# Properties predicted by machine learning for real and hypothetical materials

RaCO$_3$ (space group R3m, rhombohedral) (300 K) was studied in ML-r2SCAN, where its isotopically pure lattice thermal conductivity equals 2.55 W/(m K). K$_2$Li$_2$PdS$_2$ (space group Pm, monoclinic) (300 K) was studied in ML-r2SCAN, where its isotopically pure lattice thermal conductivity equals 1.45 W/(m K). Within ML-r2SCAN, Ba$_3$NaSiHO$_5$ (space group P2$_1$, monoclinic) (300 K) is found to have an isotopically pure lattice thermal conductivity of 1.32 W/(m K). AgLiGa$_2$Si$_4$O$_{12}$ (space group C2, monoclinic) was studied in ML-r2SCAN, where its mean lattice thermal conductivity with one isotope of each element at 300 K by the Boltzmann equation in r2SCAN equals 2.94 W/(m K). Within ML-r2SCAN, CsKNaEuO$_3$ (space group P2$_1$/m, monoclinic) (temperature: 300) is found to have a mean lattice thermal conductivity with one isotope of each element at 300 K by the Boltzmann equation in r2SCAN of 1.81 W/(m K). Within ML-r2SCAN+rVV10, tetragonal CdKAsS4 (space group P42/mnm) (for T = 300 K) is found to have an isotopically pure lattice thermal conductivity of 0.69 W/(m K). Mn$_5$Fe$_6$O$_{14}$ (space group P2$_1$/c, monoclinic) was studied in ML-r2SCAN, where its mean lattice thermal conductivity with one isotope of each element at 300 K by the Boltzmann equation in r2SCAN equals 4.7 W/(m K). Within ML-r2SCAN+U, CuMo(AsO$_4$)$_2$ (space group P2$_1$/m, monoclinic) (300 K) is found to have an isotopically pure lattice thermal conductivity of 3.6 W/(m K). Within ML-r2SCAN, La$_2$Co$_3$Rh$_3$O$_{12}$ (space group Cmcm, orthorhombic) is found to have a mean lattice thermal conductivity with one isotope of each element at 300 K by the Boltzmann equation in r2SCAN of 9.8 W/(m K). Within ML-r2SCAN, Fe$_2$SeS (space group Fd$\bar{3}$m, cubic) (temperature: 300) is found to have a mean lattice thermal conductivity with one isotope of each element at 300 K by the Boltzmann equation in r2SCAN of 3.9 W/(m K). Ba$_4$In$_2$Te$_2$S$_5$ (space group P4/mbm, tetragonal) (temperature: 300) was studied in ML-r2SCAN, where its mean lattice thermal conductivity with one isotope of each element at 300 K by the Boltzmann equation in r2SCAN equals 1.28 W/(m K). BiY$_2$ScSe$_6$ (space group R3, rhombohedral) (300 K) was studied in ML-r2SCAN+rVV10, where its isotopically pure lattice thermal conductivity equals 1.86 W/(m K). Ca3As4 (space group Fdd2) (at 300 K) was studied in ML-r2SCAN+rVV10, where its isotopically pure lattice thermal conductivity equals 2.25 W/(m K). Within ML-r2SCAN+rVV10, BaAgScSe$_3$ (space group P2$_1$/m, monoclinic) (300 K) is found to have an isotopically pure lattice thermal conductivity of 1.50 W/(m K). Cu$_4$FeAl$_3$O$_8$ (space group R$\bar{3}$m, rhombohedral) (300 K) was studied in ML-r2SCAN+U, where its isotopically pure lattice thermal conductivity equals 34 W/(m K). Within ML-r2SCAN, SbVO$_5$ (space group P2$_1$2$_1$2$_1$, orthorhombic) (300 K) is found to have an isotopically pure lattice thermal conductivity of 3.6 W/(m K).